Machine-learning estimates, not calculations

| Compound | Theory | Remark | Ideal work of separation [J/m2] |
|---|---|---|---|
| Al-terminated V2AlC(0001) (211 MAX structure)/Be(0001) interface | estimated r2SCAN+rVV10 | this method has passed no lab check, and failed one on pairs that react | 2.58 |
| Fm-3m Al(110) on Fm-3m Pt(100) | estimated r2SCAN+rVV10 | - | 4.8 |
| tetragonal CuMnAs(100)/rhombohedral Sb(01-15) stack | estimated r2SCAN+rVV10 | - | 1.21 |
| I4/mmm TiAl3(112) on Pm-3m K3OI(100) | estimated r2SCAN+rVV10 | this method failed a lab check: work of separation | 1.86 |
| hexagonal V2AlC(0001)/tetragonal CdZnTe2(100) [zincblende (110)] stack | estimated r2SCAN+rVV10 | this method failed a lab check: work of separation | 2.24 |
| hexagonal TiSe(10-10)/cubic CoGa(111) stack | estimated r2SCAN+rVV10 | - | 2.16 |
| tetragonal Zr2Si(101)/tetragonal In(101) stack | estimated r2SCAN+rVV10 | - | 2.34 |
| Li2CO3(001) (zabuyelite structure)/Cu(111) interface | estimated r2SCAN+rVV10 | this method failed a lab check: a work of adhesion's change between two substrates | 0.41 |
| P63/mmc NiSb(0001) on P63/mcm Zr5Ge3(0001) | estimated r2SCAN+rVV10 | - | 3.02 |
| Fm-3m PtIn2(110) on P42/mnm TiO2(110) | estimated r2SCAN+rVV10 | this method failed a lab check: work of separation | 1.01 |
| cubic BaNbO3(100)/orthorhombic KAuO2(010) stack | estimated r2SCAN+rVV10 | this method failed a lab check: work of separation | 0.71 |
| orthorhombic Ti6Ge5(010)/cubic NdZn(100) stack | estimated r2SCAN+rVV10 | - | 2.74 |
| tetragonal CoSn2(110)/tetragonal CuGaS2(103) stack | estimated r2SCAN+rVV10 | this method failed a lab check: work of separation | 1.21 |
| cubic LaRu2(111)/orthorhombic BeO2H2(101) stack | estimated r2SCAN+rVV10 | this method failed a lab check: work of separation | 0.81 |
| Pm-3m HfRu(110) on Pm-3m ThTe(100) | estimated r2SCAN+rVV10 | - | 3.42 |
| cubic NiAl(110)/hexagonal CrSb(0001) stack | estimated r2SCAN+rVV10 | - | 2.15 |
| Pm-3m AuZn(100) on Im-3m Ra(110) | estimated r2SCAN+rVV10 | - | 1.91 |
| W(100) (Im-3m)/orthorhombic ScSi(111) stack | estimated r2SCAN+rVV10 | - | 4.13 |
| hexagonal NbN(10-10)/cubic CoSi(100) stack | estimated r2SCAN+rVV10 | - | 1.92 |
| Pm-3n V3Sb(100) on Im-3m Nb(100) | estimated r2SCAN+rVV10 | - | 4.05 |
| Pm-3m ErMg(110) on Ibam Ba2ZnSb2(011) | estimated r2SCAN+rVV10 | this method failed a lab check: work of separation | 1.34 |
| tetragonal Ti3Ge(110)/cubic GeTe(110) stack | estimated r2SCAN+rVV10 | this method failed a lab check: work of separation | 1.83 |
| orthorhombic Y3Ge4(001)/rhombohedral ZnSnO3(11-20) stack | estimated r2SCAN+rVV10 | this method failed a lab check: work of separation | 2.24 |
| orthorhombic Cs2S3(010)/cubic Si(110) stack | estimated r2SCAN+rVV10 | - | 0.5 |
| P-43m Cu3TaSe4(110) on Pnma SrHfO3(001) | estimated r2SCAN+rVV10 | - | 0.91 |
| tetragonal Bi2O2Te(112)/trigonal SnSe2(0001) stack | estimated r2SCAN+rVV10 | - | 0.36 |
| ZnF2(110) (rutile structure)/La(001) interface | estimated r2SCAN+rVV10 | this method failed a lab check: a work of adhesion's change between two substrates | 2.3 |
| rhombohedral KTbS2(10-14)/cubic InP(110) stack | estimated r2SCAN+rVV10 | - | 0.6 |
| cubic RbAu(100)/tetragonal ZrO2(001) stack | estimated r2SCAN+rVV10 | - | 0.43 |
| rhombohedral HgIn(10-14)/hexagonal Li3P(10-10) stack | estimated r2SCAN+rVV10 | this method failed a lab check: work of separation | 0.9 |
| SrF2(110) (fluorite structure)/Ca(001) interface | estimated r2SCAN+rVV10 | this method failed a lab check: a work of adhesion's change between two substrates | 0.51 |
| P-3m1 Co2AlSi2(11-20) on Pm-3m LaSn3(100) | estimated r2SCAN+rVV10 | - | 2.04 |